Machine-learning estimates, not calculations

4H-SiC in P63mc, one Ga atom in place of a host Si atom immediately neighbouring a single Pd atom replacing C / surrogate HSE06 (remark: shallow levels aren't counted) / 0/-1 charge-state transition energy above the VBM 2.01 eV
HfO2 in Pca21, Co migration by the interstitial mechanism, polar orthorhombic, charge +2 / ML-predicted r2SCAN / rate-limiting migration barrier 2.63 eV